{"formula": "Ca3Ga2P2N2", "sg": "R-3m", "xc": "ML-r²SCAN", "birefringence magnitude": 0.333}
{"formula": "AgSiF6", "sg": "P-1", "xc": "ML-HSE", "birefringence magnitude": 0.145}